Learned estimates of DFT results for materials that may not exist (not calculations).

When a neutral As vacancy (VAs) in Ca2CuAlAs2Se [P2/m, no. 10] (in the arsenic-rich limit) is calculated with ML-r2SCAN meta-GGA, the energy of formation is 3.46 eV.